orthorhombic Pt$_2$Se$_2$BrF$_3$ [Pna2$_1$] was studied in ML-r2SCAN+rVV10, where its effective mass of holes equals 1.85 mₑ. rhombohedral Co$_{10}$Ge$_3$O$_{16}$ [R$\bar{3}$m] was studied in ML-r2SCAN+U, where its effective mass of holes equals 6.9 mₑ.